Q: What does ML-DFT (r2SCAN) give for SbO2 in Pmc21?
A: The hole effective mass is 2.95 mₑ.

Task: estimate the ML-r2SCAN+U result for monoclinic Ba₆Hf₃ThO₁₄ in Cc.
Answer: hole effective mass 6.2 mₑ

Q: What does ML-r2SCAN+rVV10 give for rhombohedral ordered Rb₀.₅Na₀.₅InBr₃ in R3?
A: The hole effective mass is 1.61 mₑ.

Task: estimate the ML-r2SCAN+rVV10 result for C18H32Br8O2 in P-1.
Answer: hole effective mass 8.0 mₑ